Neural-network predictions.

At the ML-r2SCAN+rVV10 level, melt-quenched amorphous Bi₀.₄₇Ba₀.₂₃Al₀.₁₉Y₀.₁₁Ox (remark: a learned potential made the glass) shows a formation energy E_f of -2.3 eV atom⁻¹.